ML-r2SCAN with hybrid band edges gives amorphous Lu0.9Hf0.1O1.55 on GaN (remark: a learned potential made the glass; this method failed a lab check) an electron barrier height of 1.38 eV.